Approximate values from a learned model for real and hypothetical materials.

W3Sc on amorphous ZrO2 was studied in ML-r2SCAN (remark: a learned potential made the glass), where its unrelaxed work of separation equals 4.00 J/m².
Within ML-r2SCAN+rVV10, the HfO2(010) [Pbca]/cubic BaO(100) interface (remark: this method failed a lab check) is found to have a work of separation of 1.74 J/m².